Estimates, from a fitted model

Columns: ML-estimated electronic dielectric constant; ML-estimated modulus of rigidity [gigapascals]; ML-estimated Debye θ [K]; ML-estimated polycrystalline bulk modulus [GPa]; ML-estimated enthalpy of formation [eV/atom]
Be2F9Nb = 1.89, 17.5, 326, 14, -3.37
Sr3AlP3O12 = 2.64, 40.4, 465, 80, -3.20
CaF5Ga = 1.94, 31.2, 399, 62, -3.50
Fe4P12Zn = 18.7, 116, 680, 150, -0.45
OSTi = 9.4, 46.4, 435, 90, -2.31
La11O28Re3Zn = 4.44, 52, 367, 120, -3.17
BaAg4Se3 = 8.3, 16.3, 169, 45, -0.68
AlS6Sm3 = 6.3, 33.1, 295, 73, -2.13
LaO6Sc2Sm = 4.39, 88, 513, 170, -3.90
Sr3Ga2Sb4 = 11.7, 21.9, 213, 39, -0.79
Ca2Cl2CuS2 = 4.79, 20.6, 286, 48, -1.88
BaCu2O4Pb = 5.9, 33.9, 273, 63, -1.43
GeH2 = 4.53, 9.2, 241, 10, 0.15
Nd2Se7Ti2 = 12.5, 31.5, 242, 68, -1.64
Lu0.01Cr1.99S4Hg = 8.3, 31.0, 241, 90, -0.76
Ga0.728Ir0.182Se2 = 8.1, 20.4, 211, 34, -0.56